Machine-learning estimates, not calculations

We ran surrogate HSE06 hybrid DFT on interstitial Co diffusion in rhombohedral AlLaO3 [R-3c, rhombohedral] (q = +1) and found that its migration barrier is 2.16 eV.
When interstitial Br diffusion in orthorhombic YF3 [Pnma, orthorhombic] (q = +1) is calculated with ML-estimated HSE06 hybrid DFT, the migration barrier is 0.94 eV.
When interstitial P diffusion in orthorhombic Si2N2O [Cmc21, orthorhombic] (q = +3) is calculated with ML-estimated r2SCAN meta-GGA, the migration barrier is 1.41 eV.
When interstitial In diffusion in β-Si3N4 [P63/m, hexagonal] (q = +3) is calculated with ML-estimated HSE06 hybrid DFT, the migration barrier is 0.19 eV.
We ran estimated r2SCAN meta-GGA on interstitial Pt diffusion in tetragonal ZrO2 [P42/nmc, tetragonal] (q = +2) and found that its migration barrier is 2.24 eV.
We ran ML-HSE06 hybrid DFT on interstitial Ar diffusion in ZnO (q = 0) and found that its migration barrier is 0.76 eV.
When interstitial Y diffusion in hexagonal BN [P63/mmc, hexagonal] (q = +3) is calculated with ML-predicted r2SCAN meta-GGA, the migration barrier is 0.81 eV.
When interstitial Al diffusion in InP (q = +1) is calculated with ML-estimated r2SCAN meta-GGA, the migration barrier is 1.25 eV.